Machine-learning estimates, not calculations

[surrogate r²SCAN+rVV10] YH2(111) [Fm-3m] on top of Ti5Si3(0001) [P63/mcm]: interfacial work of separation = 2 J/m2
[surrogate r²SCAN+rVV10] ScS(100) [Fm-3m] on top of AgYTe2(001) [P-421m] (remark: this method failed a lab check: work of separation): interfacial work of separation = 0.55 J/m2
[surrogate r²SCAN+rVV10] Cmcm ScSi(010) on P6/mmm ScB2(11-20): interfacial work of separation = 2.56 J/m2
[surrogate r²SCAN+rVV10] SrSn(010) [Cmcm] on top of Ag3AsS4(110) [Pmn21] (remark: this method failed a lab check: work of separation): interfacial work of separation = 1.23 J/m2
[surrogate r²SCAN+rVV10] Ca(110) [Fm-3m] on top of YScO3(110) [Pnma] (remark: this method failed a lab check: work of separation): interfacial work of separation = 1.48 J/m2
[surrogate r²SCAN+rVV10] Pd2Si(0001) [P-62m] on top of ZrS2(0001) [P-3m1] (remark: this method failed a lab check: work of separation): interfacial work of separation = 1.11 J/m2
[surrogate r²SCAN+rVV10] Cmcm ScGe(010) on P21/m ZrTe3(001): interfacial work of separation = 1.31 J/m2
[surrogate r²SCAN+rVV10] P4/nmm ZrSiSe(001) on Pna21 BiInO3(110) (remark: this method failed a lab check: work of separation): interfacial work of separation = 0.33 J/m2
[surrogate r²SCAN+rVV10] Ru5Si3(010) [Pbam] on top of Sr2Si(001) [Pnma] (remark: this method failed a lab check: work of separation): interfacial work of separation = 2.35 J/m2
[surrogate r²SCAN+rVV10] LaSn3(111) [Pm-3m] on top of AgScSe2(10-10) [P-3m1] (remark: this method failed a lab check: work of separation): interfacial work of separation = 0.97 J/m2
[surrogate r²SCAN+rVV10] NbB2(10-11) [P6/mmm] on top of YGe(010) [Cmcm]: interfacial work of separation = 2.69 J/m2
[surrogate r²SCAN+rVV10] P-6m2 TaN(10-11) on Pm-3m Ti3InN(100): interfacial work of separation = 3.77 J/m2
[surrogate r²SCAN+rVV10] P63/mmc Ru(10-10) on Pnma SrHfO3(010) (remark: this method failed a lab check: work of separation): interfacial work of separation = 2.08 J/m2
[surrogate r²SCAN+rVV10] SrTiO3(100) [Pm-3m] on top of Al2O3(100) [C2/m]: interfacial work of separation = 0.82 J/m2
[surrogate r²SCAN+rVV10] Pnnm Zr2Se(100) on R-3m KTbS2(0001) (remark: this method failed a lab check: work of separation): interfacial work of separation = 0.28 J/m2
[surrogate r²SCAN+rVV10] Ni3P(110) [I-4] on top of ZrIr3(100) [Pm-3m]: interfacial work of separation = 3.94 J/m2
[surrogate r²SCAN+rVV10] Cu2SnTe3(010) [Imm2] on top of SmRh(111) [Pm-3m]: interfacial work of separation = 2.11 J/m2
[surrogate r²SCAN+rVV10] Ti3Ge(110) [I-4] on top of CuPN2(110) [I-42d] (remark: this method failed a lab check: work of separation): interfacial work of separation = 3.1 J/m2
[surrogate r²SCAN+rVV10] P-6m2 WC(10-10) on P6/mmm VB2(10-12): interfacial work of separation = 4.15 J/m2
[surrogate r²SCAN+rVV10] Al(111) coating on VN(110) (remark: this method has passed no lab check, and failed one on pairs that react): interfacial work of separation = 2.69 J/m2
[surrogate r²SCAN+rVV10] HoTe(100) [Fm-3m] on top of TiPtGe(100) [F-43m] (remark: this method failed a lab check: work of separation): interfacial work of separation = 1.99 J/m2
[surrogate r²SCAN+rVV10] MgTiO3(01-12) [R-3] on top of HfO2(111) [Fm-3m]: interfacial work of separation = 1.33 J/m2
[surrogate r²SCAN+rVV10] Ca(100) [Fm-3m] on top of La2O3(0001) [P-3m1] (remark: this method failed a lab check: work of separation): interfacial work of separation = 1 J/m2
[surrogate r²SCAN+rVV10] Zr5Te4(110) [I4/m] on top of LuVO4(110) [I41/amd] (remark: this method failed a lab check: work of separation): interfacial work of separation = 0.78 J/m2